Within ML-r²SCAN with HSE06 band edges, Zr on Si's site in Na2ZrSi2O7 (P-1) (remark: further charges may be stable) is found to have a (+/0) charge transition level above the VBM of 1.11 eV.

Hf<sub>2</sub>Ir<sub>2</sub>Rh<sub>4</sub>C (P2/m, no. 10) was studied in ML-r²SCAN, where its predicted VBM–CBM gap equals 0.00 eV.